# Approximate values from a learned model

compound	space group	functional	result
MnGe4S5	I4, no. 79	ML-r2SCAN meta-GGA	hole mass (in the ab plane) 0.7 m_e
CaGaCu6	Amm2	ML-r2SCAN meta-GGA	highest plasma frequency 6.1 eV